ZnBe2S3 (space group Cmc2_1) by ML-r²SCAN → electronic permittivity by r2SCAN 5.09
strontium aluminum tantalate (space group I4/m) by ML-r²SCAN → electronic permittivity 4.04